Surrogate-model predictions for known or invented materials (not simulated directly).

1. cubic ScPd3 (100)/trigonal SrMg2As2 (0001): ML-r²SCAN+rVV10 with HSE06 band edges (remark: this method failed a lab check) electron injection barrier 0.79 eV
2. melt-quenched amorphous Ge0.52Ga0.42Zn0.06O1.73: ML-r²SCAN+rVV10 (remark: a learned potential made the glass) ρ 4.58 g/cm^3
3. triclinic C11H10N4O3S2 (space group P-1, No. 2): ML-r²SCAN and r²SCAN+rVV10 electronic part of the relative permittivity (ε_el) 3.28
4. monoclinic Gd4IrTe3(001) surface (space group P21/m, No. 11): ML-r²SCAN fluorine adsorption energy calculated with the r²SCAN functional -2.63 eV
5. orthorhombic Ca2Ru3S10(021) surface (space group Pnma, No. 62): ML-r²SCAN+rVV10 specific surface energy 0.92 J m-2
6. monoclinic NaAuHfO3 (space group P21/m, No. 11): ML-r²SCAN+U, with HSE06's ε∞ static dielectric constant κ 11.2
7. Ga2SiO5 (space group P321): ML-r²SCAN electron effective mass 0.38 m_e
8. F-43m GaSb(111)A on Pn-3m SiC2N4(111): ML-r²SCAN+rVV10 with HSE06 band edges valence band discontinuity ΔE_v (positive if higher in GaSb) 2.69 eV
9. melt-quenched amorphous S60Sb4Te36: ML-r²SCAN+rVV10 (remark: a learned potential made the glass) ΔE_f 0.12 eV/atom
10. tetragonal ordered TaW0.5Mo1.5 (space group P4mm, No. 99): ML-r²SCAN plasma frequency 6.84 eV
11. trigonal Sn7GeSe15S (space group P-3m1, No. 164): ML-optB86b-vdW predicted VBM–CBM gap 0.09 eV
12. hexagonal Rh2NiSn (space group P63/mmc, No. 194), paired Rh-on-Sn and Sn-on-Rh antisites, charge: 0: ML-r²SCAN site-exchange energy for two neighboring atoms 1.33 eV
13. trigonal Tl2SeO6 (space group P321, No. 150): ML-r²SCAN predicted VBM–CBM gap 0.12 eV
14. tetragonal Ta8Nb4MoW21 (space group P4/mmm, No. 123): ML-r²SCAN plasma frequency 6.25 eV
15. tetragonal RuGa3 (space group P42/mnm, No. 136): ML-r²SCAN predicted VBM–CBM gap 0.54 eV
16. PrMgAu (space group P-62m), neutral Pr vacancy, Pr-rich: ML-r²SCAN formation enthalpy 2.60 eV